Learned estimates of DFT results for materials that may not exist (not calculations)

With ML-r2SCAN+rVV10 with HSE06 band edges, we obtain for Rh(111) on ThO2(110) (fluorite structure) a Schottky barrier Φ_n of 3.48 eV.
With ML-r²SCAN, we obtain for VPt on AlGaSb2(001) an interfacial energy of 0.49 J/m2.
With ML-r2SCAN+rVV10, we obtain for a tetragonal MoO₂ (100)/ZnGeN₂ (010) junction (remark: this method failed a lab check) an interfacial work of separation of 1.50 J/m2.
Calculations on the Sc₄C₃ (110)/SnO₂ (100) interface with ML-r2SCAN+rVV10 with HSE06 band edges yield a valence band offset (Sc₄C₃ relative to SnO₂) of 3.68 eV.
With ML-r2SCAN+rVV10, we obtain for single-layer SnS₂/Tl (101̄0) an unrelaxed interfacial cleavage energy of 0.54 J/m2.
Calculations on amorphous SiO₂-SrO-La₂O₃ (molar ratio 49.1:36.6:14.3) with ML-r²SCAN (remark: a learned potential made the glass) yield a formation energy of -3.30 eV per atom.
With ML-r²SCAN, we obtain for a dilute Ni impurity in copper a solution energy relative to the elemental solute of 0.08 eV.
Calculations on the (310) surface of La2Ag3Zn (space group Cm) with ML-r²SCAN yield an E_surf of 0.90 J/m2.